Surrogate-model predictions

{"formula": "P63/mmc Ti(0001) on Im-3m Mo(110)", "xc": "ML-estimated r2SCAN+rVV10", "work of separation [J/m²]": 5.53}
{"formula": "TbMg (110)/Lu2WO6 (101) interface", "xc": "ML-estimated r2SCAN+rVV10", "remark": "this method failed a lab check: work of separation", "work of separation [J/m²]": 2.38}
{"formula": "Ti5Se4 (110)/vanadium monoboride (111) interface", "xc": "ML-estimated r2SCAN+rVV10", "work of separation [J/m²]": 2.14}
{"formula": "P6/mmm VB2(10-12) on I-4 Cu2ZnGeTe4(001)", "xc": "ML-estimated r2SCAN+rVV10", "remark": "this method failed a lab check: work of separation", "work of separation [J/m²]": 2.27}
{"formula": "LaCd (100)/tantalum carbide (100) interface", "xc": "ML-estimated r2SCAN+rVV10", "work of separation [J/m²]": 2.06}
{"formula": "TmIn3 (111)/SrMg2Sb2 (0001) interface", "xc": "ML-estimated r2SCAN+rVV10", "remark": "this method failed a lab check: work of separation", "work of separation [J/m²]": 0.94}
{"formula": "chromium aluminum carbide (10-10)/AlGaAs2 (100) [zincblende (110)] interface", "xc": "ML-estimated r2SCAN+rVV10", "remark": "this method failed a lab check: work of separation", "work of separation [J/m²]": 1.15}
{"formula": "indium(I) iodide (010)/magnesium antimonate (100) interface", "xc": "ML-estimated r2SCAN+rVV10", "work of separation [J/m²]": 0.54}
{"formula": "lutetium (0001)/aluminum phosphide (110) interface", "xc": "ML-estimated r2SCAN+rVV10", "remark": "this method failed a lab check: work of separation", "work of separation [J/m²]": 2.34}
{"formula": "zirconium dihydride (112)/SiGe (110) interface", "xc": "ML-estimated r2SCAN+rVV10", "remark": "this method failed a lab check: work of separation", "work of separation [J/m²]": 2.31}
{"formula": "hexagonal silicon nitride (10-10)/yttrium platinum antimonide (110) interface", "xc": "ML-estimated r2SCAN+rVV10", "work of separation [J/m²]": 2}
{"formula": "β-Co (110)/niobium phosphide (001) interface", "xc": "ML-estimated r2SCAN+rVV10", "work of separation [J/m²]": 4.17}
{"formula": "Fm-3m Cu(100) on I4/mmm La2O2Te(102)", "xc": "ML-estimated r2SCAN+rVV10", "remark": "this method failed a lab check: work of separation", "work of separation [J/m²]": 0.89}
{"formula": "titanium aluminum carbide 312 (0001)/yttrium chromite (110) interface", "xc": "ML-estimated r2SCAN+rVV10", "remark": "this method failed a lab check: work of separation", "work of separation [J/m²]": 3.42}
{"formula": "niobium monoxide (100)/lanthanum monoselenide (100) interface", "xc": "ML-estimated r2SCAN+rVV10", "work of separation [J/m²]": 2.49}
{"formula": "Cmcm ZrSi(010) on Pm-3m RuAl(100)", "xc": "ML-estimated r2SCAN+rVV10", "work of separation [J/m²]": 5.25}